PbTiO3/SrZrO3 on Sr0.5Ca0.5HfO3(001) by an ML model of a dielectric-dependent hybrid + spin-orbit coupling (remark: this method failed a lab check) -> electron barrier from the first layer into the second 2.06 eV
PtSn2 on Si(110) by ML-r2SCAN -> interface energy 0.62 J/m²
SnCuS2 (Pnma), tin antisite on the sulfur site by ML-r²SCAN+rVV10 with HSE06 band edges (remark: further charges may be stable) -> transition level above valence band (0/-1) 0.72 eV
C6H6MgCl2N4 (P21/c) by ML-HSE06 -> estimated band gap 4.66 eV
Sr0.5Pb0.5Zr0.25Ti0.75O3/SrSnO3 heterojunction, (001) orientation, at the in-plane lattice constant of SrHfO3 by an ML model of a dielectric-dependent hybrid + spin-orbit coupling (remark: this method failed a lab check) -> hole barrier from the first layer into the second 1.49 eV
MgTe0.6875S0.3125/AlSb0.6875As0.3125 heterojunction, (110) orientation, at the in-plane lattice constant of Zn0.3125Mg0.6875Te by ML-HSE06 + spin-orbit coupling (remark: this method failed a lab check) -> hole barrier from the first layer into the second -1.32 eV
Ni3SnMo2O8 (P321) by ML-r²SCAN0 -> static dielectric constant 10.9
ordered K0.125Li0.875Si2BO6 (C2/c) by ML-r2SCAN -> electronic permittivity by r2SCAN 2.36
Ag2Pb3Bi7Cu3S16 (P21/m), (10-1) surface by ML-r²SCAN+rVV10 -> surface energy 0.47 J/m²
Rb2KGaP2 (C2/m) by ML-r²SCAN+rVV10 -> mean electron effective mass 0.274 electron masses
a-In0.76Si0.21Sn0.03Ox by ML-r²SCAN+rVV10 (remark: a learned potential made the glass) -> formation energy -2.06 eV/atom
Tl2PdF2Cl2 (Cmmm) by ML-r²SCAN+rVV10 -> hole mass 0.88 m_e
SrMoO4(112)/CaWO4(001) by ML-r²SCAN+rVV10 with HSE06 band edges -> valence offset (film less substrate) 0.11 eV
β-Al0.75Ga1.25O3/β-Al0.25In0.25Ga1.5O3 on β-AlGaO3(010) by an ML model of a dielectric-dependent hybrid + spin-orbit coupling (remark: this method failed a lab check) -> hole barrier from the first layer into the second -0.04 eV
AuSn(10-11)/B4C(010) by ML-r²SCAN+rVV10 with HSE06 band edges (remark: this method failed a lab check) -> electron barrier 2.22 eV
Ir4S5 (I4/m), (130) surface by ML-r2SCAN -> work function 5.13 eV